Machine-learning estimates, not calculations

Hf1 O2 (space group Pca21), Lu–La defect pair (Lu_{Hf}–La_{Hf}) by surrogate HSE (remark: shallow levels aren't counted) => (2+/+) double donor level above the valence band 0.42 eV
3C-SiC (space group F-43m), Cr–vacancy pair moving on the C sublattice, charge state +2 by ML-r²SCAN => migration barrier 5.79 eV